Machine-learning estimates, not calculations

When hexagonal WC (10-10) grown on hexagonal V2AlC (0001) is calculated with surrogate r2SCAN+rVV10, the work of separation is 6.43 J m⁻².

When Fm-3m Ir(110) on R-3m KNdS2(10-11) is calculated with surrogate r2SCAN+rVV10 (remark: this method failed a lab check: work of separation), the work of separation is 1.61 J m⁻².

When Bi (0001) bonded to tugarinovite-structured MoO2 (100) is calculated with surrogate r2SCAN+rVV10 (remark: this method has passed no lab check, and failed one on pairs that react), the work of separation is 0.57 J m⁻².

When orthorhombic CaSO4 (001) grown on rhombohedral CrI3 (0001) is calculated with surrogate r2SCAN+rVV10, the work of separation is 0.21 J m⁻².

We ran surrogate r2SCAN+rVV10 on C2/m TiO(20-1) on Pm-3m HoRh(111) and found that its work of separation is 2.92 J m⁻².

When cubic Ir3Ge7 (110) grown on 2H-AgAlO2 (10-10) is calculated with surrogate r2SCAN+rVV10 (remark: this method failed a lab check: work of separation), the work of separation is 1.17 J m⁻².

When orthorhombic NiSi (001) grown on hexagonal TlInS2 (0001) is calculated with surrogate r2SCAN+rVV10 (remark: this method failed a lab check: work of separation), the work of separation is 0.58 J m⁻².

We ran surrogate r2SCAN+rVV10 on L12 CuAu3 (100) grown on hexagonal Ru2B3 (10-12) and found that its work of separation is 3.6 J m⁻².

We ran surrogate r2SCAN+rVV10 on Fm-3m NiSi2(111) on Cmcm FeAl6(001) and found that its work of separation is 2.65 J m⁻².

We ran surrogate r2SCAN+rVV10 on F-43m CdTe(110) on F-43m BN(110) and found that its work of separation is 0.26 J m⁻².

When α-W (110) grown on tetragonal LaCuOSe (101) is calculated with surrogate r2SCAN+rVV10 (remark: this method failed a lab check: work of separation), the work of separation is 1.98 J m⁻².

We ran surrogate r2SCAN+rVV10 on orthorhombic Ta5B6 (010) grown on fcc Cu (110) and found that its work of separation is 4.38 J m⁻².